{"compound": "Na3AgMgSb2", "space_group": "Pc", "system": "V_Ag×", "method": "ML-r2SCAN", "change of the net moment by a vacancy [μB]": 0.392}